Neural-network predictions for possibly hypothetical materials (not calculations)

A-site-ordered perovskite SrCu₃Ru₄O₁₂, neutral vacancy on the Sr sublattice, Sr-rich growth conditions; ML-r2SCAN; E_f (unrelaxed) 6.8 eV
ScCoGe (Pnma, orthorhombic), neutral vacancy on the Sc sublattice, Sc-rich growth conditions; ML-r2SCAN; E_f (unrelaxed) 3.89 eV
Mo2Si (P-31m), neutral Mo vacancy, Mo-rich; ML-r2SCAN; E_f (unrelaxed) 1.94 eV
Sr₆MgZr(BO₃)₆ (R-3, rhombohedral), neutral vacancy on the O sublattice, O-rich growth conditions; ML-r2SCAN; E_f (unrelaxed) 6.7 eV
Sr₂YRuAg₆ (P2₁/c, monoclinic), neutral vacancy on the Sr sublattice, Sr-rich growth conditions; ML-r2SCAN; E_f (unrelaxed) 2.67 eV
ScO (P4₁2₁2, tetragonal), neutral vacancy on the Sc sublattice, Sc-rich growth conditions; ML-r2SCAN; E_f (unrelaxed) 3.52 eV
Ca₂NbS₆ (C2/m, monoclinic), neutral vacancy on the Ca sublattice, Ca-rich growth conditions; ML-r2SCAN+rVV10; E_f (unrelaxed) 6.6 eV
SrRu₂Ge₂ (I4/mmm, tetragonal), neutral vacancy on the Ge sublattice, Ge-rich growth conditions; ML-r2SCAN; E_f (unrelaxed) 4.46 eV
SrCd₇Se₈ (F-43m, cubic), neutral vacancy on the Se sublattice, Se-rich growth conditions; ML-r2SCAN+rVV10; E_f (unrelaxed) 3.71 eV
K₃OsH₇ (Fmm2, orthorhombic), neutral vacancy on the H sublattice, H-rich growth conditions; ML-r2SCAN; E_f (unrelaxed) 1.99 eV
GdOCl (P4/nmm, tetragonal), neutral vacancy on the O sublattice, O-rich growth conditions; ML-r2SCAN+rVV10; E_f (unrelaxed) 6.9 eV
Li₄TaSb₃O₁₂ (R3, rhombohedral), neutral vacancy on the Li sublattice, Li-rich growth conditions; ML-r2SCAN; E_f (unrelaxed) 6.1 eV
Ag3Ge2B2 (Cmmm), neutral Ag vacancy, Ag-rich; ML-r2SCAN; E_f (unrelaxed) 0.58 eV
Co₂₀Sc₃B₆ (Fm-3m, cubic), neutral vacancy on the Sc sublattice, Sc-rich growth conditions; ML-r2SCAN; E_f (unrelaxed) 3.23 eV
Zr₃In₃C₅ (P6₃/mmc, hexagonal), neutral vacancy on the Zr sublattice, Zr-rich growth conditions; ML-r2SCAN; E_f (unrelaxed) 8.1 eV
SrCu₃Ir₄O₁₂ (Im-3, cubic), neutral vacancy on the Ir sublattice, Ir-rich growth conditions; ML-r2SCAN; E_f (unrelaxed) 3.48 eV
SrMg₂Ag (Cmcm, orthorhombic), neutral vacancy on the Ag sublattice, Ag-rich growth conditions; ML-r2SCAN; E_f (unrelaxed) 1.10 eV
Ba7In2Te6F8 (C2/m), neutral In vacancy, In-rich; ML-r2SCAN; E_f (unrelaxed) 3.42 eV
Bi₂(CO₃)₃ (I2₁3, cubic), neutral vacancy on the C sublattice, C-rich growth conditions; ML-r2SCAN; E_f (unrelaxed) 11.2 eV
Lu₆RuO₁₂ (R-3, rhombohedral), neutral vacancy on the Lu sublattice, Lu-rich growth conditions; ML-r2SCAN; E_f (unrelaxed) 14.0 eV
MgGeN₂ (Pmmn, orthorhombic), neutral vacancy on the N sublattice, N-rich growth conditions; ML-r2SCAN; E_f (unrelaxed) 3.00 eV
Ta2Pt3Se8 (Pbam), neutral Ta vacancy, Ta-rich; ML-r2SCAN; E_f (unrelaxed) 6.8 eV
La3MnSe6 (P1), neutral Se vacancy, Se-rich; ML-r2SCAN; E_f (unrelaxed) 2.49 eV
Ca₂SnO₄ (Fd-3m, cubic), neutral vacancy on the Ca sublattice, Ca-rich growth conditions; ML-r2SCAN; E_f (unrelaxed) 11.4 eV
GeGa₃ (I4/mmm, tetragonal), neutral vacancy on the Ge sublattice, Ge-rich growth conditions; ML-r2SCAN; E_f (unrelaxed) 0.80 eV
ScAuAs (Pnma), neutral Au vacancy, Au-rich; ML-r2SCAN; E_f (unrelaxed) 0.54 eV
Na₄Ta₃NbO₁₂ (R3, rhombohedral), neutral vacancy on the Nb sublattice, Nb-rich growth conditions; ML-r2SCAN; E_f (unrelaxed) 20.1 eV
GaLa₇Te₁₂ (C2/m, monoclinic), neutral vacancy on the Te sublattice, Te-rich growth conditions; ML-r2SCAN+rVV10; E_f (unrelaxed) 3.03 eV
double perovskite Ba₂MgMoO₆, neutral vacancy on the Mo sublattice, Mo-rich growth conditions; ML-r2SCAN; E_f (unrelaxed) 18.5 eV
Li₂NiIn₂O₅ (C2/c, monoclinic), neutral vacancy on the O sublattice, O-rich growth conditions; ML-r2SCAN; E_f (unrelaxed) 4.76 eV
Ca₃MoO₆ (R-3, rhombohedral), neutral vacancy on the Mo sublattice, Mo-rich growth conditions; ML-r2SCAN; E_f (unrelaxed) 18.3 eV
C₈H₆O₄S₂W (P-1, triclinic), neutral vacancy on the S sublattice, S-rich growth conditions; ML-r2SCAN; E_f (unrelaxed) 3.06 eV